All values below are estimates from a machine-learned model of what the named method would give, not calculations or measurements. Some random noise has been added.

What does ML-estimated r²SCAN give for the segregation energy (negative when the best interface site is more stable than a site inside the semiconductor) of the Eu/Ge (001) interface with Ga substituting for Ge (remark: an idealized interface)? -0.6 eV.
With the ML-estimated r²SCAN functional, the segregation energy per atom (most stable interface position minus a position inside the semiconductor) for B on a host lattice site at an interface site in the Ti/SiGe (110) stack (remark: an idealized interface) works out to -1.06 eV.
Question: For a substitutional C atom at the junction of Zr5Te4 (relaxed from COD 8101423) and Si (110) (remark: an idealized interface), what is the dopant segregation energy in ML-estimated r²SCAN? Answer: about -1.94 eV.
ML-estimated r²SCAN puts the minimum segregation energy (interface minus semiconductor interior, at the most favourable site) for Sn at a site normally held by Si at the Sc3Si5/SiGe (001) interface (remark: an idealized interface) at -0.4 eV.
According to ML-estimated r²SCAN, the segregation energy (minimum dopant energy over interface sites minus its energy within the semiconductor) for a substitutional Be atom in the interfacial region of Cu3Se2 (relaxed from COD 9009856)/Si (001) (remark: an idealized interface) equals about -0.9 eV.
For reference, the ML-estimated r²SCAN dopant segregation energy (positive if the dopant prefers the semiconductor interior to every interface site) for the Mg-on-Si substitution placed at the a-Y2Zr2O7-on-Si3Ge (001) interface (remark: an idealized interface; a learned potential made the glass) is -2.0 eV.
For a single Bi atom replacing Si at the junction of ScB2 and SiGe (001) (remark: an idealized interface), ML-estimated r²SCAN gives the interface segregation energy (referenced to the dopant inside the semiconductor, negative if the best interface site attracts it) as -1.4 eV.
We consider an extra Ta atom between lattice sites at the interface that SiGe (110) forms with La (remark: an idealized interface), for which the ML-estimated r²SCAN solute segregation energy (energy with the dopant at its preferred interface site less that with it in the semiconductor) is about -2.4 eV.
Modelling a single Pt interstitial at the junction of Zr5Si3 and Si (111) (remark: an idealized interface) with ML-estimated r²SCAN, one finds that the interface segregation energy is -2.14 eV.
The ML-estimated r²SCAN dopant segregation energy (best interface site relative to the semiconductor interior, negative if the interface is preferred) for a single Cl interstitial placed at the Yb3Ge5-on-Si (111) interface (remark: an idealized interface) is -4.16 eV.
Result for the B-on-Si substitution at the plane of contact between a-SiO2 and Si (001) (remark: an idealized interface; a learned potential made the glass), ML-estimated r²SCAN level, bulk-to-interface transfer energy (dopant energy at the best interface site minus that in the semiconductor): -0.49 eV.
Based on ML-estimated r²SCAN, the dopant segregation energy (best interface site relative to the semiconductor interior, negative if the interface is preferred) for a substitutional Be atom at the junction of RhIn and Si (001) (remark: an idealized interface) is estimated at -1.79 eV.
ML-estimated r²SCAN puts the interface segregation energy for interstitial Zn sitting between the MoN film and the Si (110) surface (remark: an idealized interface) at -1.2 eV.
